All results below come from a machine-learned surrogate that estimates what the named method would give; none is a calculation or measurement. Some random noise has been added.

The value we adopt for the ML-estimated r2SCAN interfacial segregation energy of palladium at an interstitial site at the plane of contact between Er₃Si₅ and Si (110) (remark: an idealized interface) is -2.65 eV.
ML-estimated HSE06 puts the binding energy (positive if they attract) (between neutral defects) for a silicon–oxygen defect pair (Si_As–O_As) in CuAu-I ordered InGaAs2 (atomically ordered alloy) at 0.6 eV.
Evaluating the capture energy (drop in energy on adding one neutral interstitial to the neutral cluster) for the defect in diamond-cubic Ge (Fd-3m) made by adding the platinum interstitial to a dopant-vacancy complex of composition Se3V with ML-estimated HSE06 gives 1.4 eV.
Density functional theory with ML-estimated HSE06 puts the binding energy of the complex (neutral defects, positive = bound) for Ru on Ge's site next to W on Ge's site in zinc-blende SiGe (F-43m, an ordered alloy) at -0.4 eV.
ML-estimated HSE06 binding energy (positive if they attract) (between neutral defects) for a Ru–Mn defect pair (Ru_Ge–Mn_i) in zincblende Si0.5Ge0.5 (F-43m, #216, alloy in an ordered configuration): about 1.59 eV.
For W (110) in contact with SiO₂ (111) (α-cristobalite type) across an interface containing 11.4 sulfur atoms per square nanometre (remark: this method failed a lab check: a work of adhesion's change between two substrates), the relaxed adhesion energy (work per area to split the interface, minimized over which surface keeps the impurity) at the ML-estimated r2SCAN+rVV10 level of theory is about 0.4 J/m^2.
The table lists the ML-estimated r2SCAN interface segregation energy (lowest-energy interface site minus semiconductor bulk site) for magnesium occupying one Si site where a-Al₂Ti₂O₇ meets Si (100) (remark: an idealized interface; a learned potential made the glass) as -2.80 eV.
